Task: estimate the ML-r2SCAN+rVV10 result for O12H12N4 [P21/c].
Answer: atomic volume 8.79 Å^3/atom

Q: What does ML-r2SCAN+rVV10 give for Zr10CuNiBi3Pb3 [P63/mcm]?
A: The atomic volume is 21.9 Å^3/atom.